| Compound | Symmetry | Theory | Result |
|---|---|---|---|
| ScZn₄Ga₁₅Pt₄ | #160 | ML-r2SCAN | density of states at the Fermi energy 0.32 per eV per atom |
| VRe₂Al₈ | #12 | ML-r2SCAN | E_coh with spin-orbit coupling 4.6 eV/atom |